# Output of a DFT surrogate for real and hypothetical materials (not calculations)

With ML-r2SCAN, we obtain for a NbSn3(001) slab (Pmmn, No. 59) a vacuum work function of 4.37 eV.